These calculated values have been blurred a little, so none is exact

We ran approximate HSE06 on a complex of substitutional carbon on the oxygen sublattice and gallium at an aluminum site in α-Al2O3 (R-3c) and found that its transition level above valence band (0/-1) is 3.52 eV. When a complex of Mg on the Ga site and Zn substituting for Ga in beta-Ga2O3 is calculated with approximate HSE06 (remark: the host may rearrange around Mg_Ga–Zn_Ga(+1)), the +1/0 ionization level above the VBM is 0.61 eV. We ran approximate HSE06 on the first-neighbour pair formed by one Mg atom in place of a host Si atom and a single Ge atom replacing Si in beta-Si3N4 (P63/m) (remark: the host may rearrange around Ge_Si–Mg_Si(+1)) and found that its (+1/0) level measured from the valence band maximum is -0.02 eV. When a single S atom replacing N in the first coordination shell of the S-on-N substitution in wurtzite AlN (P63mc) is calculated with approximate HSE06, the thermodynamic +1/0 level above the valence band is 5.46 eV. We ran approximate HSE06 on Be substituting for B immediately neighbouring a single B vacancy in cubic BN (remark: Be_B–v_B can rearrange into a lower defect) and found that its transition level for 0/-1 relative to the VBM is 0.81 eV. When the Zn_In-Zr_In pair in bixbyite In2O3 is calculated with approximate HSE06, the transition level above valence band (+2/+1) is 0.12 eV. When C on Si's site next to Ge on Si's site in α-quartz SiO2 is calculated with approximate HSE06 (remark: the host may rearrange around C_Si–Ge_Si(-2)), the ε(0/-2) above the valence band maximum is 6.4 eV. When tungsten on the hafnium site beside calcium in place of one hafnium atom in baddeleyite-type HfO2 is calculated with approximate HSE06 (remark: the host may rearrange around Ca_Hf–W_Hf(+2)), the transition level for +2/0 relative to the VBM is 0.85 eV. When F on O's site next to Hf on La's site in hexagonal La2O3 (P-3m1) is calculated with approximate HSE06, the energy of the +1/-1 transition above the valence band top is 4.74 eV.